crystal & method & remark & estimated band gap energy by the Tauc method [eV] \\
\hline
amorphous Ge39La25W19Zn17 oxide & ML-r2SCAN with HSE06's shift & a learned potential made the glass; this method failed a lab check & 4.50 \\
amorphous Al60Co40 oxide & ML-r2SCAN with HSE06's shift & a learned potential made the glass; this method failed a lab check & 4.09 \\
Ge$_{36}$Se$_{26}$Te$_{24}$B$_{14}$ glass & ML-r2SCAN with HSE06's shift & a learned potential made the glass; this method failed a lab check & 0.82 \\
Se$_{95}$Zr$_5$ glass & ML-r2SCAN with HSE06's shift & a learned potential made the glass; this method failed a lab check & 1.42 \\
amorphous Zr52Al24Si19Hf5 oxynitride with 73% N & ML-r2SCAN with HSE06's shift & a learned potential made the glass; this method failed a lab check & 3.16 \\
B$_{0.38}$Si$_{0.34}$Al$_{0.28}$O$_x$N$_y$ glass (N/(N+O) = 0.48) & ML-r2SCAN with HSE06's shift & a learned potential made the glass; this method failed a lab check & 5.07 \\
amorphous Si55K31Al9B5 oxide & ML-r2SCAN with HSE06's shift & a learned potential made the glass; this method failed a lab check & 6.19 \\
amorphous Zn17Te83 & ML-r2SCAN with HSE06's shift & a learned potential made the glass; this method failed a lab check & 0.64 \\